Learned estimates of DFT results for possibly hypothetical materials.

an ML model of the study of a defect (r²SCAN, against HSE06's band edges) run on CdZnGe2P4 (I-4), interstitial Ni (remark: further charges may be stable) finished: defect formation energy E_f (EF at midgap, most favorable chemical potentials) = 1.74 eV
ML-r²SCAN with HSE06 band edges run on AuPb2/Si(001) interface, with interfacial Zn (remark: this method failed a lab check) finished: n-type SBH = 0.63 eV